Estimates, from a fitted model

# ML-estimated characteristic Debye temperature [kelvin]; ML-estimated linear thermal expansion coefficient [10⁻⁶/K]
Mn3Si3Mo2O12 (space group Ia-3d) 551, 6.2
CrSb2Ti4 (space group I4/mcm, No. 140) 322, 12.2
IrHfGa 248, 8.9
Sn2InLa 198, 16.6
La2YB2C 326, 7.1
CoMgKF5 445, 16.1
Ni2.15CuFe4Si2 411, 12.8
Ca3Ir4Al4 285, 10.5
Bi2Ag 131, 18.9
Pb0.61Sn0.39O0.4Te0.6 (space group Fm-3m, No. 225) 166, 19.3
AsGa4 269, 12.7
Al3ScTb3Si2 385, 11.5
Pd0.9925Ni0.02Mn0.975Te1.0125 177, 11.3
IrPrGe 237, 9.4
CuSi7P12 446, 6.3
Gd2Si2Ni3 310, 12.0
TaFe1.23Te2.98Se0.02 183, 16.2
ZnNa2PHO3F4 389, 18.9
Al4RhTa2 383, 9.0
Sn3ReTa4 251, 8.1
Br3CoSe6N6 149, 27.9
PdYb3 (space group Pnma, No. 62) 132, 20.9
MoSi 598, 8.1
ErAs2 277, 12.3